Machine-learning estimates, not calculations

## LaSn3(110) on orthorhombic BaTiO3(010)
estimated r²SCAN+rVV10 results
remark: this method failed a lab check: work of separation
work of separation per unit area: 1.23 J m-2

## BaO2(001) on Sb2S3(100)
estimated r²SCAN+rVV10 results
work of separation per unit area: 0.3 J m-2

## Ti3AlC(110) on KMgH3(100)
estimated r²SCAN+rVV10 results
remark: this method failed a lab check: work of separation
work of separation per unit area: 0.96 J m-2

## NbGa3(001) on BaCO3(101)
estimated r²SCAN+rVV10 results
remark: this method failed a lab check: work of separation
work of separation per unit area: 0.6 J m-2

## BaSnF6(01-12) on CuBSe2(110)
estimated r²SCAN+rVV10 results
work of separation per unit area: 0.45 J m-2

## NbP(001) on OsAl2(001)
estimated r²SCAN+rVV10 results
remark: this method failed a lab check: work of separation
work of separation per unit area: 3.63 J m-2

## AlB2-type YSi2(10-10) on Ti8C5(01-12)
estimated r²SCAN+rVV10 results
work of separation per unit area: 3.01 J m-2

## Sc2C(0001) on IrO2(100)
estimated r²SCAN+rVV10 results
work of separation per unit area: 5.73 J m-2

## SnF4(001) on Cu2CdSnS4(001)
estimated r²SCAN+rVV10 results
work of separation per unit area: 0.35 J m-2

## In(110) on Nb2Se3(10-1)
estimated r²SCAN+rVV10 results
work of separation per unit area: 0.69 J m-2

## CoSn2(100) on HfC(100)
estimated r²SCAN+rVV10 results
work of separation per unit area: 1.47 J m-2

## P42/mnm RuO2(110) on Pnma NiSi(001)
estimated r²SCAN+rVV10 results
work of separation per unit area: 2.76 J m-2

## Hf3Te2(001) on IrF3(01-12)
estimated r²SCAN+rVV10 results
remark: this method failed a lab check: work of separation
work of separation per unit area: 0.63 J m-2

## Sn(101) on LaRhO3(001)
estimated r²SCAN+rVV10 results
remark: this method failed a lab check: work of separation
work of separation per unit area: 1.82 J m-2

## Fd-3m MgCu2(110) on P63/mmc Cr2AlC(10-10)
estimated r²SCAN+rVV10 results
work of separation per unit area: 2.49 J m-2

## Pnma CoB(210) on Pnma SrNbO3(010)
estimated r²SCAN+rVV10 results
work of separation per unit area: 2.49 J m-2

## Pt(001) on Mo2C(101) (ζ-Fe2N structure)
estimated r²SCAN+rVV10 results
remark: this method has passed no lab check, and failed one on pairs that react
interface separation energy: 4.57 J m-2

## TaC(100) on KAuO2(001)
estimated r²SCAN+rVV10 results
remark: this method failed a lab check: work of separation
work of separation per unit area: 0.33 J m-2

## LaCuO3(01-12) on Sb2S3(100)
estimated r²SCAN+rVV10 results
remark: this method failed a lab check: work of separation
work of separation per unit area: 0.76 J m-2

## TiAlN2(001) [rock salt (100)] on CoSi(100)
estimated r²SCAN+rVV10 results
work of separation per unit area: 2.49 J m-2

## CuPd(110) on a rutile-structured MgF2(110) substrate
estimated r²SCAN+rVV10 results
remark: this method failed a lab check: a work of adhesion's change between two substrates
interface separation energy: 0.61 J m-2

## Ag3PS4(100) on OsSb2(101)
estimated r²SCAN+rVV10 results
work of separation per unit area: 1.28 J m-2

## YOF(0001) on Ca4Bi2O(001)
estimated r²SCAN+rVV10 results
work of separation per unit area: 0.41 J m-2

## Ir(001) on TiC(001) (rock salt structure)
estimated r²SCAN+rVV10 results
remark: this method has passed no lab check, and failed one on pairs that react
interface separation energy: 3.97 J m-2

## AuSn4(001) on VTc(100)
estimated r²SCAN+rVV10 results
work of separation per unit area: 3.3 J m-2

## Im-3m Nb(110) on P4/mmm FePt(101)
estimated r²SCAN+rVV10 results
work of separation per unit area: 4.55 J m-2

## Pd5B2(100) on TaO2(101)
estimated r²SCAN+rVV10 results
work of separation per unit area: 2.66 J m-2

## Ra(110) on YF3(010)
estimated r²SCAN+rVV10 results
remark: this method failed a lab check: work of separation
work of separation per unit area: 0.47 J m-2

## Sb2Te(0001) on LaRu2(100)
estimated r²SCAN+rVV10 results
work of separation per unit area: 2.15 J m-2

## I-42m Zr3GeO8(001) on R-3c InF3(10-14)
estimated r²SCAN+rVV10 results
work of separation per unit area: 1.77 J m-2

## V(110) on Hf(0001)
estimated r²SCAN+rVV10 results
work of separation per unit area: 4.36 J m-2

## F-43m LiZnP(110) on Fm-3m Rb2Se(111)
estimated r²SCAN+rVV10 results
work of separation per unit area: 0.35 J m-2